Properties predicted by machine learning for real and hypothetical materials:

[ML-r²SCAN] amorphous Al57Se43 oxide (remark: a learned potential made the glass): estimated band gap Eg including band-tail states = 3.44 eV
[ML-r²SCAN] BaCaF4 [P4/mmm], at 300 K: isotopically pure κph = 3.7 W/(m K)
[ML-r²SCAN] ZrLaCo4(10-11) [P-6m2]: surface energy γ = 1.61 J/m2
[ML-r2SCAN+rVV10] Y2Pd2Br3Cl3O2 [Cm], yttrium–bromine anti-site defect pair, charge: 0: ΔE for site exchange of a nearby atom pair = 4.86 eV
[ML-r²SCAN] Ti4Be2C5(02-21) [R-3m]: work function φ = 4.32 eV
[ML-r²SCAN] NiCu6Sn(0 0 1) [Pmma]: r2SCAN-calculated hydrogen adsorption energy ΔE_H = -0.37 eV
[ML-r²SCAN] a-Al2O3/Hf3Mn interface, interfacial oxygen 2 nm⁻² (remark: a learned potential made the glass): unrelaxed interfacial separation energy per unit area = 3.40 J/m2
[ML-r2SCAN+rVV10 with HSE06 band edges] NaTaO3(010) (orthorhombic perovskite structure)/Bi(0001) interface: Schottky barrier to the conduction band = 1.12 eV
[ML-r2SCAN with HSE06 band edges] MgV2O6 [Pbcn], Li substitutional on Mg (Li_Mg), in the growth limit that most favours this defect (remark: further charges may be stable): defect formation enthalpy with the Fermi energy at midgap = 0.86 eV
[ML-r²SCAN] AlGa3N4 [P-43m]: r2SCAN high-frequency relative permittivity = 5.09
[ML-r2SCAN+rVV10 with HSE06 band edges] Fm-3m Au(111) on Pm-3m SrMnO3(110) (remark: this method failed a lab check): Schottky barrier to the conduction band = 0.20 eV
[ML-r2SCAN+rVV10 with HSE06 band edges] orthorhombic Ag3PSe4(010) grown on rhombohedral Al2O3(01-12), fit 2: valence band lineup (Ag3PSe4 measured from Al2O3) = 2.57 eV